Estimates, from a fitted model

# ML-estimated bulk modulus [GPa]; ML-estimated thermal conductivity [W/(m K)]; ML-estimated temperature of fusion [kelvin]
Ir3W3N: 401, 13.0, 2291
Ca2.99Co0.01Sc1.96Al0.04Si3O12: 153, 6.1, 2145
CeGa4: 78, 16.9, 1189
SbCl0.6Br4.4: 8.0, 0.63, 329
CeSi2F2: 78, 5.6, 1467
WGa2: 160, 13.4, 1465
Ho2ZnS4: 73, 2.77, 1778
MgIn1.95Fe0.05S4: 69, 2.64, 1450
CoO3: 37.0, 6.9, 579
Si7Mo3: 204, 27.4, 2205
FeCdLuGeO6: 158, 3.52, 1562
P4BH4IO6: 17.2, 1.89, 542
CsP3 (No. 140): 12.4, 1.62, 831
InClO: 37.2, 6.3, 1362
MnAlSiO5H: 123, 3.20, 1427
MnHS2 (No. 14): 34.6, 3.02, 911